Machine-learning estimates, not calculations

| Crystal | Functional | Remark | Work of separation [J/m²] |
|---|---|---|---|
| cubic LaS(100)/cubic YZn(100) stack | surrogate r2SCAN+rVV10 | - | 1.4 |
| orthorhombic Pd2B(110)/TaN(10-10) [P-6m2] stack | surrogate r2SCAN+rVV10 | - | 1.5 |
| CuPd(110)/fluorite-type BaF2(110) interface | surrogate r2SCAN+rVV10 | this method failed a lab check: a work of adhesion's change between two substrates | 0.5 |
| P6/mmm SrPd5(10-10) on P3121 BeF2(10-10) | surrogate r2SCAN+rVV10 | this method failed a lab check: work of separation | 0.8 |
| face-centered cubic Pb(100)/triclinic HfZrO4(101) [baddeleyite (-101)] stack | surrogate r2SCAN+rVV10 | this method failed a lab check: work of separation | 0.6 |
| L12 TmIn3(110)/cubic Mg2Sn(110) stack | surrogate r2SCAN+rVV10 | this method failed a lab check: work of separation | 1.5 |
| cubic Laves phase NdPt2(100)/rhombohedral perovskite LaCuO3(01-12) stack | surrogate r2SCAN+rVV10 | - | 5.5 |
| F-43m AlAs(110) on R-3m CdCN2(11-20) | surrogate r2SCAN+rVV10 | - | 1.4 |